Predictions of a model fitted to DFT for known or invented materials:

[ML-r2SCAN+U and HSE06] triclinic MgTiMnSnMo₂O₁₂ (P1, No. 1): largest longitudinal piezoelectric charge coefficient = 5.9 pC/N
[ML-r2SCAN meta-GGA] BaTiSi3S9 (P-6c2): largest longitudinal piezoelectric charge coefficient = 1.9 pC/N